CaRuAg2Ga4 (R-3m, No. 166) by ML-r2SCAN → Fermi-level DOS including spin-orbit effects 0.383 per eV per atom
PtNi4Rh (Cm, No. 8) by ML-r2SCAN → Fermi-level DOS including spin-orbit effects 1.08 per eV per atom
La2Y5SiAg4Ge3Rh6 (P-6m2, No. 187) by ML-r2SCAN → Fermi-level DOS including spin-orbit effects 0.525 per eV per atom
Nb2GeS6 (C2/m, No. 12) by ML-r2SCAN+rVV10 → Fermi-level DOS including spin-orbit effects 0.286 per eV per atom